Calculated results with some random noise added

bixbyite In2O3, nitrogen at an oxygen site by approximate HSE06 → position of the +4/+3 level above the VBM 1.27 eV
4H-SiC in P63mc, B_C-Mg_Si pair by approximate HSE06 (remark: B_C–Mg_Si can rearrange into a lower defect) → -2/-3 thermodynamic level (from VBM) 3.34 eV
HfO2 in Pca21, F_O-Si_Hf complex by approximate HSE06 (remark: some electrons of F_O–Si_Hf(-2) may be the host's own; some electrons of F_O–Si_Hf(-3) may be the host's own) → energy of the -2/-3 transition above the valence band top 5.75 eV
MgO in Fm-3m, nearest-neighbor pair of titanium on the magnesium site and boron substituting for magnesium by approximate HSE06 (remark: B_Mg–Ti_Mg(-2) has rearranged away from the named sites; the host may rearrange around B_Mg–Ti_Mg(-2); some electrons of B_Mg–Ti_Mg(-2) may be the host's own; B_Mg–Ti_Mg can rearrange into a lower defect) → transition level above valence band (-1/-2) 5.4 eV
wurtzite AlN, nearest-neighbor pair of a Mg atom occupying an Al site and B on the Al site by approximate HSE06 → transition level above valence band (0/-1) 1.82 eV
wurtzite GaN, vacant Ga site beside a Be atom occupying a Ga site by approximate HSE06 (remark: Be_Ga–v_Ga(+1) can rearrange into a lower defect; the host may rearrange around Be_Ga–v_Ga(+1); Be_Ga–v_Ga(0) can rearrange into a lower defect; Be_Ga–v_Ga can rearrange into a lower defect) → ε(+1/0) − E_V 0.93 eV
rhombohedral LaAlO3, Ca on La's site next to interstitial H by approximate HSE06 → energy of the 0/-2 transition above the valence band top 4.09 eV
α-Al2O3, one C atom in place of a host Al atom directly beside Cl occupying one O site by approximate HSE06 (remark: C_Al–Cl_O can rearrange into a lower defect) → E(+2/+1) − E_VBM 3.85 eV
hexagonal La2O3, 1NN complex of one Ge atom in place of a host La atom with an interstitial O atom by approximate HSE06 → +3/+2 level relative to the VBM 0.98 eV
monoclinic ZrO2 in P21/c, Ca_Zr substitutional defect and a single Ga atom replacing Zr side by side by approximate HSE06 (remark: the host may rearrange around Ca_Zr–Ga_Zr(-1)) → ε(-1/-3) referenced to the valence band edge 2.24 eV
HfSiO4 in I41/amd, Al_Si-V_O complex by approximate HSE06 → ε(0/-1) above the valence band maximum 4.45 eV
β-Ga2O3, F_O-Sn_Ga complex by approximate HSE06 → thermodynamic charge transition level (+2/0) from the valence band 4.1 eV
orthorhombic Si2N2O, O replacing a N atom paired with the N vacancy by approximate HSE06 (remark: O_N–v_N(-4) may not be converged; at or just beyond a band edge in HSE06) → ε(-2/-4) above the valence band maximum 6.23 eV
c-BN, 1NN complex of a vacant B site with a single Mg atom replacing B by approximate HSE06 (remark: Mg_B–v_B can rearrange into a lower defect) → ε(-2/-3) referenced to the valence band edge 2.75 eV
HfZrO4 in Pc, complex of N replacing an O atom and a vacancy on the O site, an ordered alloy by approximate HSE06 (remark: a level of N_O–v_O may be missing) → +1/0 charge-state transition energy above the VBM 4.71 eV
CaF2 in Fm-3m, La_Ca substitutional defect immediately neighbouring a vacancy left by a missing F atom by approximate HSE06 → ε(-1/-2) above the valence band maximum 9.12 eV
α-quartz SiO2, As on Si's site next to F on O's site by approximate HSE06 → thermodynamic charge transition level (0/-2) from the valence band 6.76 eV
C in Fd-3m, Ge at a site normally held by C and a single Mg atom replacing C on neighbouring sites by approximate HSE06 → ε(-1/-2) above the valence band maximum 4.95 eV